Q: What does ML-r²SCAN+rVV10 give for CuPd(110) on BN(110) (zinc blende structure) (remark: this method failed a lab check)?
A: The interfacial cleavage energy is 1.59 J m⁻².

Q: What does ML-r2SCAN meta-GGA give for melt-quenched amorphous Ta10.4Ge9.5Si6.3Hf5.4O68.4 (remark: a learned potential made the glass)?
A: The static relative permittivity εr is 9.9.

Q: What does ML-r²SCAN+rVV10 with HSE06 band edges give for CaFe2O4-type SrY2O4 (100)/cubic ZrOS (100), lattice match 2?
A: The valence-band offset (SrY2O4 minus ZrOS) is -1.19 eV.

Q: What does ML-r²SCAN with HSE06 band edges give for a film of HfNi2Ga on GaP (110) (remark: this method failed a lab check)?
A: The electron injection barrier is 1.16 eV.

Task: estimate the ML-r2SCAN meta-GGA result for Sr2ZrHf(BO3)4 (P6_3mc, #186).
Answer: r2SCAN high-frequency relative permittivity 3.10

Task: estimate the ML-r2SCAN meta-GGA result for a neutral vacant O site in Mg2N2O7 (P2_1/c, #14) (O-rich).
Answer: E_f 1.55 eV

Q: What does ML-r²SCAN+rVV10 with HSE06 band edges give for the Cu3Au (111)–YF3 (001) (β-YF3 structure) interface?
A: The electron injection barrier is 4.62 eV.

Q: What does ML-r²SCAN+rVV10 give for melt-quenched amorphous Ga31.6Zn10.5O57.9 (remark: a learned potential made the glass)?
A: The Young's modulus E is 105 GPa.